In place of calculations or measurements, all entries below give a machine-learned model's estimate of what the named method would yield. Some random noise has been added.

Method: estimated HSE; property: interstitial trapping energy; structure: the B_i defect held at a complex of one vacancy and four Sb on adjoining lattice sites in diamond-cubic germanium (remark: all defects neutral); value: 2.8 eV.
In estimated HSE, the capture energy (drop in energy on adding one neutral interstitial to the neutral cluster) associated with a cluster of two Te substituted next to a vacancy in diamond cubic Si with a single Ru interstitial attached is 2.4 eV.
The value we adopt for the estimated HSE binding energy (positive if they attract) (between neutral defects) of Be on Ge's site next to interstitial Au in zinc-blende SiGe (F-43m, an ordered alloy) is about 1.7 eV.
Our estimated HSE estimate of the binding energy (positive if they attract) (between neutral defects) for silver at the germanium position complexed with a boron interstitial in zinc-blende Si0.5Ge0.5 (#216, an ordered alloy) is 3.05 eV.
Modelling a Ni–Sc defect pair (Ni<sub>i</sub>–Sc<sub>Si</sub>) in zinc-blende SiGe (chemically ordered alloy) with estimated HSE, one finds that the binding energy (isolated defects minus complex) for neutral defects is 1.1 eV.
The capture energy (drop in energy on adding one neutral interstitial to the neutral cluster) that estimated HSE assigns to the Zn3V complex in α-Ge with an interstitial Ru atom attached is 1.9 eV.
Density functional theory with estimated HSE puts the Eb (energy cost of separating the pair) for neutral pair from neutral constituents for Ru on Si's site next to interstitial O in diamond cubic Si (Fd-3m) at 0.3 eV.
The binding energy (positive if they attract) (between neutral defects) for Mo on Ge's site next to interstitial Pd in diamond-cubic Ge (Fd-3m), according to estimated HSE, is 1.24 eV.
The estimated HSE binding energy (positive if they attract) (between neutral defects) for the Mg–Fe complex (Mg(Ge)–Fe(Si)) in zinc blende SiGe (atomically ordered alloy) is about 1.1 eV.
Next is the Ge2SnV complex in silicon (Si), where estimated HSE puts the total binding energy (neutral cluster relative to all its separate neutral parts, positive if bound) at about 1.9 eV.
The estimated HSE prediction for the Eb (positive = bound) for neutral defects of a Fe interstitial paired with a Nb interstitial in zinc-blende Si0.5Ge0.5 (F-43m, #216, chemically ordered alloy) is 0.8 eV.
The estimated HSE binding energy (positive = bound) for neutral defects for the Mn_{Si}-Mn_{i} complex in zinc-blende Si0.5Ge0.5 (ordered arrangement of the alloy atoms) is about 2.6 eV.
The binding energy (positive if they attract) (between neutral defects) that estimated HSE assigns to the tellurium–sulfur complex (Te_{Si}–S_{i}) in diamond cubic Si (Fd-3m, No. 227) is 1.1 eV.
For a defect pair of substitutional Mg and substitutional Br (MgGe–BrGe) in Ge, we find the estimated HSE pair binding energy for neutral defects (> 0 is attractive) to be 2.8 eV.
